Estimates, from a fitted model

# ML-estimated band gap [eV]
Sn(IO3)2: 3.63
BaCdSnSe4: 2.22
MoLa(PSe3)2: 1.20
ZnGa4As4S: 1.62
Sr2Mn2Cd3Si3Sb10: 0.42
LaCuSe4: 1.10
BaHf4Se9 (#59): 1.03
Al0.85In0.15N: 4.56
Cs3Sb1.09Bi0.91Cl9: 2.81
Na0.98K0.02EuSe2 (#166): 1.44
K2NiSe2: 1.37
Tl2Zn3Se4: 1.97
PbSe0.9S0.1O4: 4.35
BaMnGeSe4: 2.09
PbSF: 2.10
Cs2Hf0.96Sn0.04Br6: 3.88
Sn0.9372Ba0.0598O (#62): 1.57
SrYb2CuO5: 2.68
Li4Sn7S16: 1.91
C2/c SrMnSi2O6: 5.14
NdFeS3: 0.72
Nb5Cr3P2O22: 2.72
NaScSe1.84Te0.16O6: 4.99
Tl2Al2SeS3: 2.54
InAlO2Se: 2.40
In2Ag2SnSe6: 1.30
Mg0.89Hg0.11Se: 2.78
Zr0.9Hf0.1S2: 1.77
Na2TeWO6: 3.94
Cu3NbS2.9Se1.1: 2.37
LuSmO3: 5.45
Ba3Sb2: 0.81